Estimates for ideal, clean interfaces

At the ML-estimated r2SCAN+rVV10 level, a film of hexagonal NbN (10-10) on Ti2GaC (0001) shows a work of separation of 4.6 J/m².

At the ML-estimated r2SCAN+rVV10 level, a film of Ni3S2 (10-11) on RuO2 (110) shows a work of separation of 1.31 J/m².

According to ML-estimated r2SCAN+rVV10, a film of NbC (100) on Y6WO12 (01-12) (remark: this method failed a lab check: work of separation) has a work of separation of 1.18 J/m².

According to ML-estimated r2SCAN+rVV10, P6/mmm ThNi2(10-10) on P63/mmc PtSn(10-10) has a work of separation of 3.01 J/m².

According to ML-estimated r2SCAN+rVV10, a film of hexagonal La (0001) on trigonal La2O3 (0001) (remark: this method failed a lab check: work of separation) has a work of separation of 1.43 J/m².

At the ML-estimated r2SCAN+rVV10 level, a film of CoGe2 (201) on Pd (110) shows a work of separation of 3.77 J/m².

At the ML-estimated r2SCAN+rVV10 level, a film of Rb2S3 (110) on ZrSe2 (0001) shows a work of separation of 0.3 J/m².

According to ML-estimated r2SCAN+rVV10, a film of Nb3Te (110) on B6P (10-11) (remark: this method failed a lab check: work of separation) has a work of separation of 5.66 J/m².

At the ML-estimated r2SCAN+rVV10 level, a film of Hf2Ge (101) on Cs2HgO2 (001) (remark: this method failed a lab check: work of separation) shows a work of separation of 1.62 J/m².

According to ML-estimated r2SCAN+rVV10, a film of Cu2SnTe3 (010) on Nb3Pt (110) has a work of separation of 2.89 J/m².

According to ML-estimated r2SCAN+rVV10, a film of Y6WO12 (10-11) on Ag2BaGeS4 (110) has a work of separation of 1.52 J/m².

According to ML-estimated r2SCAN+rVV10, a film of BaMg2Bi2 (0001) on CdGeAs2 (110) has a work of separation of 0.72 J/m².

According to ML-estimated r2SCAN+rVV10, a film of NdZn (100) on Al (110) has a work of separation of 2.54 J/m².

According to ML-estimated r2SCAN+rVV10, a film of LaMg (110) on MgAl2O4 (100) (remark: this method failed a lab check: work of separation) has a work of separation of 2.24 J/m².

According to ML-estimated r2SCAN+rVV10, a film of TaIr3 (111) on Zn2PN3 (100) (remark: this method failed a lab check: work of separation) has a work of separation of 2.22 J/m².

According to ML-estimated r2SCAN+rVV10, a film of HoHg (100) on ZnSiN2 (010) (remark: this method failed a lab check: work of separation) has a work of separation of 3.31 J/m².